Interstitial Ag in CdP2 (P43212) was studied in an ML model of the study of a defect (r2SCAN, against HSE06's band edges) (remark: further charges may be stable), where its defect formation energy at mid-gap under the most favorable growth conditions equals 1.4 eV.
The Cl_O defect in rhodium sesquioxide(II) (under the most favorable growth conditions for the defect) was studied in ML-r2SCAN with HSE06 band edges (remark: further charges may be stable), where its formation energy with the Fermi level at midgap equals 2.5 eV.
Within ML-r2SCAN with HSE06 band edges, the V_As defect in hexagonal Tb3AsSiSe7 (P63) (under the most favorable growth conditions for the defect) (remark: further charges may be stable) is found to have a formation energy with the Fermi level at midgap of 0.6 eV.
The S_N defect in hexagonal Be3Al2N4 (P63/mmc) was studied in an ML model of the study of a defect (r2SCAN, against HSE06's band edges) (remark: further charges may be stable), where its defect formation energy at mid-gap under the most favorable growth conditions equals 2.0 eV.